Estimated by a model fitted to DFT

With ML-predicted HSE, we obtain for a C–Si defect pair (C$_{\mathrm{Hf}}$–Si$_{\mathrm{Hf}}$) in m-HfO$_2$ (remark: shallow levels aren't counted) a (4+/3+) level relative to the valence band maximum of 0.06 eV.
Calculations on a Fe–Mg defect pair (Fe$_{\mathrm{Si}}$–Mg$_{\mathrm{Si}}$) in low quartz (SiO$_2$) with ML-predicted HSE (remark: shallow levels aren't counted) yield a (-/2-) level relative to the valence band maximum of 3.51 eV.
With surrogate HSE, we obtain for Te on Si's site next to interstitial Ni in 4H-SiC (P63mc) (remark: shallow levels aren't counted) a (0/-) level relative to the valence band maximum of 2.92 eV.